compound	symmetry	case	functional	remark	result
Au9MgRh2	P4/mmm	-	ML-r²SCAN	-	interband ε2 at 1.5 eV 23.2
Bi2Se5Sr2	P-3m1	-	ML-r2SCAN+rVV10	-	CB1–CB2 separation 0.55 eV
Cs3H5Zn	I4/mcm	-	ML-r²SCAN	-	longitudinal sound velocity 2.59 km s⁻¹
Al2O18Se6Sn3	R-3c	-	ML-r²SCAN	-	F_vib including zero-point energy at 100 K 66.8 meV atom⁻¹
Ag2BaS2	I4/mmm	-	ML-r2SCAN shifted to the HSE06 gap	-	no(589 nm) 2.84
Cl4Cs2F2Zr	C2/m	-	ML-r2SCAN + spin-orbit coupling	-	VB spin splitting 0.00 meV
Dy3LuO6	Ia-3	at 300 K	ML-r²SCAN	-	median MFP of heat-carrying phonons 132 nm
Ba3O9PtRu2	P63/mmc	-	ML-r2SCAN+U	-	predicted direct band gap 0.69 eV
B2O3	P31c	-	ML-r2SCAN shifted to the HSE06 gap	-	n (E ∥ c, λ = 589 nm) 1.63
BiMn3Te6	P-1	-	ML-r²SCAN	-	crystallographic density Dx 6.47 g/cm^3
Ta5Re4	I4/mmm	-	ML-r²SCAN	-	interband ε2 at 1 eV 27.0
Ba3BiAlO6	P21/c	-	ML-HSE06	-	predicted lowest direct energy gap with spin–orbit effects 3.42 eV
non-crystalline ZrNbBOx (Zr:Nb:B = 65:18:17)	-	-	ML-r2SCAN+rVV10	a learned potential made the glass	average cation coordination number 5.96
Ca2MnO6W	Fm-3m	-	ML-HSE06	-	high-frequency polarizability α∞ 15.5 Å³ per formula unit
Cl6LiNp	C2/m	-	ML-r2SCAN+rVV10 shifted to the HSE06 gap	-	long-wavelength limit of the optical refractive index n∞ 1.92
Sr2ZnF6	P21/c	-	ML-r2SCAN shifted to the HSE06 gap	-	long-wavelength limit of the optical refractive index n∞ 1.446